1. Gd/InP (110) Schottky contact: ML-r2SCAN specific interface energy γi -3.69 J/m²
2. BeAu/Ge (110) Schottky contact: ML-r2SCAN specific interface energy γi 0.81 J/m²
3. ZrPd3 on GaP(001): ML-r2SCAN specific interface energy γi 1.03 J/m²
4. CrP2/GaP (001) Schottky contact: ML-r2SCAN specific interface energy γi 1.36 J/m²
5. MgCu2/AlGaSb2 (001) Schottky contact: ML-r2SCAN specific interface energy γi 0.54 J/m²
6. TaMoN/GaN (10-10) Schottky contact: ML-r2SCAN specific interface energy γi 0.21 J/m²
7. HfGe2/CdS (000-1) Schottky contact: ML-r2SCAN specific interface energy γi -0.79 J/m²
8. Hf2Ga/GaN (0001) Schottky contact: ML-r2SCAN specific interface energy γi -1.80 J/m²